Estimated by a model fitted to DFT

Q: What does ML-predicted HSE06 give for a fluorine-on-oxygen substitution neighboring a tellurium-on-oxygen substitution (F(O)–Te(O)) in monoclinic HfO2?
A: The binding energy (positive if they attract) (Fermi level at the host's own trapped hole's level) is -1.6 eV.

Q: What does ML-HSE06 give for an iodine-on-nitrogen substitution neighboring a niobium-on-aluminum substitution (I(N)–Nb(Al)) in 2H-AlN?
A: The binding energy (positive if they attract) (I_N(+2) + Nb_Al(0) → I_N–Nb_Al(+2)) is 0.88 eV.

Q: What does ML-predicted HSE06 give for a vanadium-on-carbon substitution neighboring an interstitial sodium atom in 3C-CSi (F-43m, #216)?
A: The binding energy (positive if they attract) (between neutral defects) is 0.51 eV.

Task: estimate the ML-predicted HSE06 result for Ti on Ga's site next to interstitial Li in wurtzite GaN (P63mc).
Answer: binding energy (positive if they attract) (Ti_Ga(0) + Li_i(+1) → Ti_Ga–Li_i(+1)) 0.16 eV

Q: What does estimated HSE06 give for S on O's site next to Y on Zr's site in monoclinic ZrO2 (P21/c) (remark: shallow levels aren't counted)?
A: The transition level above valence band (+7/+5) is 0.24 eV.

Task: estimate the ML-estimated HSE06 result for a carbon-on-aluminum substitution neighboring a manganese-on-aluminum substitution (C(Al)–Mn(Al)) in sapphire (Al2O3).
Answer: binding energy (positive if they attract) (C_Al(+1) + Mn_Al(0) → C_Al–Mn_Al(+1)) 0.85 eV

Q: What does estimated HSE06 give for a silicon-on-zirconium substitution neighboring an oxygen self-interstitial (Si(Zr)–O(i)) in HfO4Zr (Pc, #7) (atomically ordered alloy) (remark: shallow levels aren't counted)?
A: The transition level above valence band (+2/+1) is 1.08 eV.

Q: What does ML-estimated r2SCAN give for interstitial nickel diffusion in diamond-cubic Si (charge state +1)?
A: The migration barrier is 0.18 eV.

Task: estimate the ML-HSE06 result for Mg on C's site next to interstitial Li in C (Fd-3m).
Answer: binding energy (positive if they attract) (Mg_C(0) + Li_i(+1) → Mg_C–Li_i(+1)) 2.72 eV

Q: What does ML-r2SCAN give for interstitial tin diffusion in zircon-type O4SiZr (charge state +4)?
A: The migration barrier is 1.3 eV.

Task: estimate the ML-HSE06 result for the selenium vacancy neighboring an interstitial manganese atom (V(Se)–Mn(i)) in zinc-blende SeZn (F-43m, #216) (remark: shallow levels aren't counted).
Answer: transition level above valence band (+3/+2) 0.59 eV

Task: estimate the ML-HSE06 result for a tungsten-on-boron substitution neighboring an interstitial fluorine atom (W(B)–F(i)) in h-BN.
Answer: binding energy (positive if they attract) (between neutral defects) 5.14 eV

Q: What does ML-predicted r2SCAN give for interstitial tantalum diffusion in bixbyite In2O3 (charge state +3)?
A: The migration barrier is 1.81 eV.

Q: What does ML-predicted HSE06 give for an interstitial hydrogen atom neighboring an interstitial lithium atom (H(i)–Li(i)) in low quartz (O2Si) (remark: shallow levels aren't counted)?
A: The transition level below conduction band (+2/0) is 4.19 eV.

Q: What does surrogate HSE06 give for a carbon-on-oxygen substitution neighboring an interstitial copper atom (C(O)–Cu(i)) in anatase O2Ti (I41/amd, #141)?
A: The binding energy (positive if they attract) (C_O(+4) + Cu_i(+1) → C_O–Cu_i(+5)) is 0.11 eV.

Q: What does ML-r2SCAN give for interstitial palladium diffusion in zircon-type HfO4Si (charge state +1)?
A: The migration barrier is 0.51 eV.

Q: What does ML-HSE06 give for a zirconium-on-zinc substitution neighboring an indium self-interstitial (Zr(Zn)–In(i)) in GaInO4Zn (P2/m, #10) (atomically ordered alloy)?
A: The binding energy (positive if they attract) (between neutral defects) is -0.06 eV.

Q: What does ML-predicted HSE06 give for a bromine-on-oxygen substitution neighboring a nitrogen-on-oxygen substitution (Br(O)–N(O)) in hexagonal La2O3 (remark: shallow levels aren't counted)?
A: The transition level above valence band (+1/0) is 2.23 eV.

Q: What does ML-estimated HSE06 give for Fe on Ce's site next to Sn on Ce's site in ceria (CeO2)?
A: The binding energy (positive if they attract) (Fermi level at mid-gap) is 0.19 eV.

Task: estimate the ML-r2SCAN result for interstitial palladium diffusion in wurtzite OZn (charge state +3).
Answer: migration barrier 0.95 eV

Task: estimate the ML-estimated HSE06 result for a substitutional carbon dopant neighboring an interstitial iron atom (C(Ge)–Fe(i)) in alpha-Ge.
Answer: binding energy (positive if they attract) (between neutral defects) 0.11 eV

Q: What does ML-predicted HSE06 give for an iodine-on-oxygen substitution neighboring a selenium-on-oxygen substitution (I(O)–Se(O)) in bixbyite O3Y2 (remark: shallow levels aren't counted)?
A: The transition level above valence band (+3/+2) is 1.31 eV.

Q: What does ML-estimated HSE06 give for a silicon-on-oxygen substitution neighboring a tin-on-gallium substitution (Si(O)–Sn(Ga)) in monoclinic Ga2O3 (remark: shallow levels aren't counted)?
A: The transition level above valence band (+5/+3) is 1.93 eV.

Task: estimate the ML-predicted r2SCAN result for diffusion of calcium-site boron via calcium vacancies in fluorite-type CaF2 (charge state -1).
Answer: migration barrier 1.46 eV

Q: What does estimated HSE06 give for a gallium-on-cadmium substitution neighboring an interstitial copper atom (Ga(Cd)–Cu(i)) in sphalerite-type CdTe?
A: The binding energy (positive if they attract) (Fermi level at the valence band's top) is -0.25 eV.

Task: estimate the ML-predicted HSE06 result for a tantalum-on-germanium substitution neighboring the oxygen vacancy (Ta(Ge)–V(O)) in hexagonal GeO2.
Answer: binding energy (positive if they attract) (Ta_Ge(0) + v_O(0) → Ta_Ge–v_O(0)) 0.34 eV